Estimated by a model fitted to DFT

hexagonal Mg (0001) with a tetragonal TiH$_2$ (112) overlayer; ML-predicted r2SCAN+rVV10; work of separation: 1.47 J/m²
cubic Fe$_3$Al (110) with a cubic Nb$_3$Au (110) overlayer; ML-predicted r2SCAN+rVV10; work of separation: 4.48 J/m²
tetragonal Cu$_2$HgGeS$_4$ (110) with a cubic YPtSb (110) overlayer; ML-predicted r2SCAN+rVV10; work of separation: 1.48 J/m²
Fm-3m NaI(100) on I-4 ZnIn2Te4(100); ML-predicted r2SCAN+rVV10; work of separation: 0.14 J/m²
monoclinic Cu$_2$GeSe$_3$ (010) with a monoclinic Cu$_2$SiSe$_3$ (010) overlayer; ML-predicted r2SCAN+rVV10; work of separation: 1.11 J/m²
TaN (10-10) (P-62m) with a tetragonal In (110) overlayer; ML-predicted r2SCAN+rVV10; work of separation: 2.42 J/m²
rhombohedral Ba$_3$V$_2$O$_8$ (01-12) with a W (111) (Im-3m) overlayer; ML-predicted r2SCAN+rVV10 (remark: this method failed a lab check: work of separation); work of separation: 1.25 J/m²
cubic Xe (100) with a hexagonal YGa$_2$ (10-11) overlayer; ML-predicted r2SCAN+rVV10 (remark: this method failed a lab check: work of separation); work of separation: 0.22 J/m²
monoclinic ScTaO$_4$ (010) with an orthorhombic ScAlN$_2$ (010) [wurtzite (10-10)] overlayer; ML-predicted r2SCAN+rVV10; work of separation: 1.78 J/m²
P3121 AlPO4(10-10) on P42/mnm TiO2(100); ML-predicted r2SCAN+rVV10; work of separation: 0.99 J/m²
rhombohedral AlF$_3$ (0001) with a tetragonal TiAl (101) overlayer; ML-predicted r2SCAN+rVV10 (remark: this method failed a lab check: work of separation); work of separation: 1.25 J/m²
orthorhombic CoB (001) with an orthorhombic Nb$_2$B$_3$ (010) overlayer; ML-predicted r2SCAN+rVV10; work of separation: 4.73 J/m²
rhombohedral SrNiF$_6$ (11-20) with a tetragonal WSi$_2$ (001) overlayer; ML-predicted r2SCAN+rVV10 (remark: this method failed a lab check: work of separation); work of separation: 3.78 J/m²
cubic ScB$_{12}$ (111) with a tetragonal RuO$_2$ (101) overlayer; ML-predicted r2SCAN+rVV10; work of separation: 4.13 J/m²
cubic TbTe (100) with a cubic MgAu (100) overlayer; ML-predicted r2SCAN+rVV10; work of separation: 1.26 J/m²
tetragonal Cu$_2$CdSnS$_4$ (001) with a rhombohedral La$_4$Ti$_3$O$_{12}$ (10-14) overlayer; ML-predicted r2SCAN+rVV10; work of separation: 0.73 J/m²